Estimates from a network trained on simulations for real and hypothetical materials

ML-DD-RSH-CAM predicts that aluminum at the lanthanum position in BaLa2Sc2O7 (space group I4/mmm) (remark: further charges may be stable) has a (0/1+) thermodynamic transition level above the valence band edge of 1.62 eV.
ML-r2SCAN+rVV10 predicts that the Y4Sb3 (11-20) surface (space group P63/mmc) has a work function of 3.59 eV.
ML-HSE06 + SOC predicts that an In0.25Ga0.75As0.125Sb0.875/InAlSb (In content 25%) heterostructure, coherently strained to (001)-oriented In0.25Al0.75Sb (remark: this method failed a lab check) has a band offset VBM(In0.25Ga0.75As0.125Sb0.875) − VBM(In0.25Al0.75Sb) of 0.36 eV.
ML-r2SCAN+rVV10 with HSE06 band edges gives monolayer SnSe2 on Ag(110) (remark: this method failed a lab check) an n-type Schottky barrier height of 0.02 eV.